CsRbAs₂Se₄ (C2, no. 5) / ML-r2SCAN + SOC / r2SCAN band gap with spin-orbit coupling: 1.57 eV
NaTcO4 (I41/a) / ML-r2SCAN + SOC / r2SCAN band gap with spin-orbit coupling: 3.19 eV
AlZnSbSe (R3m, no. 160) / ML-r2SCAN + SOC / r2SCAN band gap with spin-orbit coupling: 0.72 eV
PdCe₂K₂Se₆ (C2/m, no. 12) / ML-r2SCAN + SOC / r2SCAN band gap with spin-orbit coupling: 0.71 eV
UBaNaN₃ (P2, no. 3) / ML-r2SCAN + SOC / r2SCAN band gap with spin-orbit coupling: 0.97 eV
PtCa₈Si₂O₁₄ (C2, no. 5) / ML-r2SCAN + SOC / r2SCAN band gap with spin-orbit coupling: 2.88 eV
Sc₂BaF₈ (C2/m, no. 12) / ML-r2SCAN + SOC / r2SCAN band gap with spin-orbit coupling: 6.29 eV
Gd₄Sr₉Br₆N₈ (P1, no. 1) / ML-r2SCAN + SOC / r2SCAN band gap with spin-orbit coupling: 1.61 eV
BaCaTe2 (P4/mmm) / ML-r2SCAN + SOC / r2SCAN band gap with spin-orbit coupling: 1.57 eV
PtNa₂SeS (Imm2, no. 44) / ML-r2SCAN + SOC / r2SCAN band gap with spin-orbit coupling: 1.17 eV
RbSb₂F₁₁ (P2₁/c, no. 14) / ML-r2SCAN + SOC / r2SCAN band gap with spin-orbit coupling: 5.72 eV
ZrY₂Ag₂S₆ (P-31m, no. 162) / ML-r2SCAN + SOC / r2SCAN band gap with spin-orbit coupling: 1.44 eV